Estimates for ideal, clean interfaces

KYS2 (10-14) [R-3m] grown on ZnPdF6 (01-12) [R-3]; ML-r2SCAN+rVV10; work of separation: 0.92 J/m²
K2S (111) [Fm-3m] grown on KNdTe2 (0001) [R-3m]; ML-r2SCAN+rVV10; work of separation: 0.48 J/m²
Fm-3m Pt(111) on Fm-3m Co(110); ML-r2SCAN+rVV10; work of separation: 4.83 J/m²
TbZn (110) [Pm-3m] grown on Na2S (111) [Fm-3m]; ML-r2SCAN+rVV10 (remark: this method failed a lab check: work of separation); work of separation: 0.67 J/m²
P63/mmc BN(0001) on F-43m CdTe(100); ML-r2SCAN+rVV10; work of separation: 0.26 J/m²
R32 Ni3Se2(01-12) on Pnma NiSi(111); ML-r2SCAN+rVV10; work of separation: 1.38 J/m²
P-4m2 HgCdTe2(001) [zincblende (100)] on R-3m Ba2PCl(10-14); ML-r2SCAN+rVV10; work of separation: 0.68 J/m²
La(001) on WSi2(001) (molybdenum disilicide structure); ML-r2SCAN+rVV10 (remark: this method has passed no lab check, and failed one on pairs that react); work of separation: 3.28 J/m²
Mo(110) on MoSi2(110) (molybdenum disilicide structure); ML-r2SCAN+rVV10 (remark: this method has passed no lab check, and failed one on pairs that react); work of separation: 4.73 J/m²
HgIn (01-12) [R-3m] grown on Mo3B2 (100) [P4/mbm]; ML-r2SCAN+rVV10; work of separation: 2.56 J/m²
TmIn3 (110) [Pm-3m] grown on DyNiSb (110) [F-43m]; ML-r2SCAN+rVV10 (remark: this method failed a lab check: work of separation); work of separation: 2.15 J/m²
ZrPtGe (001) [Pnma] grown on CuAu (001) [P4/mmm]; ML-r2SCAN+rVV10; work of separation: 3.46 J/m²
Pd20Te7 (11-20) [R-3] grown on TiSi2 (021) [Cmcm]; ML-r2SCAN+rVV10; work of separation: 2.9 J/m²
P4/mmm NbRu(110) on R-3m Sr3P2O8(0001); ML-r2SCAN+rVV10 (remark: this method failed a lab check: work of separation); work of separation: 0.91 J/m²
CrB (111) [Cmcm] grown on YNi2 (100) [Fd-3m]; ML-r2SCAN+rVV10; work of separation: 3.84 J/m²
CuSe2 (101) [Pnnm] grown on AlB2 (10-11) [P6/mmm]; ML-r2SCAN+rVV10; work of separation: 1.45 J/m²
Nb3Pt (100) [Pm-3n] grown on TiSi (110) [Pnma]; ML-r2SCAN+rVV10; work of separation: 3.96 J/m²
P63/mmc MoTe2(0001) on P-3m1 SrMg2Sb2(0001); ML-r2SCAN+rVV10; work of separation: 0.37 J/m²
Au2O3 (100) [Fdd2] grown on PbTiO3 (100) [P4mm]; ML-r2SCAN+rVV10; work of separation: 1.14 J/m²
Mo3B2 (201) [P4/mbm] grown on GeTe (11-20) [R3m]; ML-r2SCAN+rVV10 (remark: this method failed a lab check: work of separation); work of separation: 2.29 J/m²
YAg (111) [Pm-3m] grown on Ra (110) [Im-3m]; ML-r2SCAN+rVV10; work of separation: 1.24 J/m²
Ti2AlC (0001) [P63/mmc] grown on ZrTe2 (0001) [P-3m1]; ML-r2SCAN+rVV10; work of separation: 2.13 J/m²
I41/amd Mo2N(001) on I41/amd ZrSiO4(110); ML-r2SCAN+rVV10 (remark: this method failed a lab check: work of separation); work of separation: 1.48 J/m²
ScAs (100) [Fm-3m] grown on CuAl (001) [C2/m]; ML-r2SCAN+rVV10; work of separation: 1.74 J/m²
ZnS (100) [F-43m] grown on PrSF (001) [P4/nmm]; ML-r2SCAN+rVV10; work of separation: 0.95 J/m²
V(110) on Ti-ended Ti5Si3(10−11) (Mn5Si3 structure); ML-r2SCAN+rVV10 (remark: this method has passed no lab check, and failed one on pairs that react); work of separation: 4.17 J/m²
GaP (110) [F-43m] grown on ZnAl2O4 (100) [Fd-3m]; ML-r2SCAN+rVV10; work of separation: 2.05 J/m²
ScNi2 (100) [Fd-3m] grown on HfO2 (100) [Pca21]; ML-r2SCAN+rVV10 (remark: this method failed a lab check: work of separation); work of separation: 2.47 J/m²
PdCu3 (110) [Pm-3m] grown on CdSe (11-20) [P63mc]; ML-r2SCAN+rVV10 (remark: this method failed a lab check: work of separation); work of separation: 1.58 J/m²
Ti2AlN (0001) [P63/mmc] grown on ZnSiAs2 (110) [I-42d]; ML-r2SCAN+rVV10 (remark: this method failed a lab check: work of separation); work of separation: 3.15 J/m²
PtCoO2 (0001) [R-3m] grown on Ba3SiO5 (001) [I4/mcm]; ML-r2SCAN+rVV10 (remark: this method failed a lab check: work of separation); work of separation: 1.56 J/m²
RuAl (100) [Pm-3m] grown on NbIr3 (100) [Pm-3m]; ML-r2SCAN+rVV10; work of separation: 6.07 J/m²